Estimates, from a fitted model

Columns: ML-estimated forbidden gap [eV]; ML-estimated formation enthalpy [eV per atom]; ML-estimated ε_0; ML-estimated thermal conductivity [W/m·K]; ML-estimated shear modulus [GPa]
Tl<sub>4</sub>PbCl<sub>6</sub> = 3.25, -1.10, 30.8, 0.317, 8
AlP<sub>0.4</sub>Sb<sub>0.6</sub> = 1.72, -0.45, 11.4, 16.1, 37
Li<sub>2</sub>ZrCdSe<sub>4</sub> = 2.06, -1.25, 16.0, 1.48, 17
LiGa<sub>2</sub>AgS<sub>4</sub> = 3.11, -0.94, 8.0, 1.86, 22
BaErKSe<sub>3</sub> = 2.99, -2.09, 11.2, 1.64, 22
HgH<sub>12</sub>O<sub>6</sub>F<sub>2</sub> = 4.81, -1.08, 6.7, 1.19, 10
CsCeTe<sub>2</sub> = 2.16, -1.66, 10.1, 0.92, 13
Cu0.05Mg0.95O = 4.02, -2.99, 9.9, 16.4, 120
AgMn<sub>2</sub>InSe<sub>4</sub> (space group I-4, No. 82) = 2.05, -0.64, 9.2, 1.36, 14
BaSc<sub>2</sub>GeS<sub>6</sub> = 2.26, -1.74, 15.5, 1.26, 28
MnNiO<sub>2</sub> = 3.26, -1.66, 15.2, 9.9, 71
H9C3AsPtCl2 = 3.22, -0.22, 4.59, 1.78, 5.6
Na<sub>2</sub>GeWO<sub>6</sub> (space group R3, No. 146) = 3.83, -2.17, 14.3, 2.54, 44
Sr4NaNb3O12 = 3.95, -3.13, 46.7, 1.68, 64
SrLi2P4O12 = 8.03, -2.72, 6.8, 1.61, 33
TmRb2NaBr6 = 5.39, -2.11, 7.2, 0.62, 9
Cs<sub>4</sub>K<sub>2</sub>Pt<sub>7</sub>Se<sub>8</sub>S<sub>2</sub> = 1.54, -0.80, 9.7, 0.96, 9
Cs<sub>2</sub>Mg<sub>6</sub>Se<sub>7</sub> = 3.46, -1.51, 8.1, 1.39, 13
NaCr(SeO<sub>3</sub>)<sub>2</sub> = 3.04, -1.53, 8.4, 2.27, 27
Tb<sub>0.99</sub>Eu<sub>0.01</sub>CoO<sub>3</sub> = 1.28, -2.64, 16.4, 4.03, 100
Rb<sub>6</sub>Ag<sub>2</sub>Pt<sub>3</sub>F<sub>20</sub> = 2.85, -2.14, 5.8, 0.82, 13
CsLa<sub>2</sub>TaO<sub>6</sub> = 4.53, -3.33, 26.8, 1.51, 42
GaN<sub>0.9</sub>Sb<sub>0.1</sub> = 1.86, -0.55, 11.4, 23.6, 90
Ni(CO)<sub>2</sub> = 2.62, -0.66, 5.6, 8.3, 29
K<sub>0.58</sub>Na<sub>0.42</sub>EuGeS<sub>4</sub> = 1.76, -1.33, 10.5, 1.31, 14
CdSnAs<sub>1.96</sub>P<sub>0.04</sub> (space group I-42d, No. 122) = 0.26, -0.15, 15.5, 4.87, 25
Bi<sub>1.88</sub>Hg<sub>0.12</sub>S<sub>3</sub> = 1.25, -0.30, 79, 0.76, 19
Sr0.85Ba0.15SiO3 = 6.74, -3.39, 8.8, 1.89, 47
KTa0.94Nb0.06O3 = 3.45, -2.93, 534, 9.4, 120
Ba<sub>0.65</sub>Sr<sub>0.35</sub>O = 4.50, -2.92, 33.9, 1.95, 42
Ta0.9Fe0.1O2 = 1.16, -2.86, 27.2, 2.82, 80
Ba<sub>2</sub>HfTe<sub>4</sub> = 0.64, -1.56, 24.5, 0.60, 19